crystal & functional & remark & result \\
\hline
amorphous Si–Sb–Te–Se (7 at.% Si, 19 at.% Sb, 51 at.% Te and 23 at.% Se) & ML-r²SCAN+D3 & a learned potential made the glass & predicted bandgap without tail states 1.10 eV \\
amorphous Mg43Al32Si25 oxide & ML-HSE & a learned potential made the glass & predicted bandgap with tail states 5.13 eV \\
amorphous SiYTaON (20.2 at.% Si, 12.3 at.% Y, 3.6 at.% Ta, 56.3 at.% O and 7.7 at.% N) & ML-r²SCAN & a learned potential made the glass & predicted bandgap with tail states 3.60 eV \\
amorphous As–Sb–Te–S (12 at.% As, 8 at.% Sb, 8 at.% Te and 72 at.% S) & ML-r²SCAN+D3 & a learned potential made the glass & predicted bandgap without tail states 1.59 eV \\
amorphous Ga–Sb–S (4 at.% Ga, 9 at.% Sb and 87 at.% S) & ML-r²SCAN+D3 & a learned potential made the glass & predicted bandgap without tail states 1.80 eV \\
amorphous Ga–Si–Se (25 at.% Ga, 7 at.% Si and 68 at.% Se) & ML-HSE & a learned potential made the glass & predicted bandgap without tail states 2.24 eV \\
amorphous La–Sb–Se (28 at.% La, 21 at.% Sb and 51 at.% Se) & ML-r²SCAN+D3 & a learned potential made the glass & predicted bandgap without tail states 1.91 eV \\
amorphous Sr35Si35Al24Ta6 oxide & ML-HSE & a learned potential made the glass & predicted bandgap with tail states 5.36 eV \\
amorphous aluminum strontium silicon oxide (Si/(Al+Sr+Si) = 0.26, Sr/(Al+Sr+Si) = 0.25) & ML-HSE & a learned potential made the glass & predicted bandgap with tail states 5.26 eV \\
amorphous Al–Sr–S (13 at.% Al, 8 at.% Sr and 79 at.% S) & ML-r²SCAN+D3 & a learned potential made the glass & predicted bandgap without tail states 2.05 eV \\
amorphous Si89Y11 oxynitride with 18% N & ML-r²SCAN & a learned potential made the glass & predicted bandgap with tail states 3.81 eV \\
amorphous silicon tantalum aluminum oxide (Ta/(Si+Ta+Al) = 0.25, Al/(Si+Ta+Al) = 0.2) & ML-r²SCAN & a learned potential made the glass & predicted bandgap with tail states 3.78 eV \\